Estimated by a model fitted to DFT

* SiC in F-43m, Hf_Si bound to a nearest-neighbour Si vacancy carrying total charge 0, 3C: ML-HSE06 long-range migration barrier 5.43 eV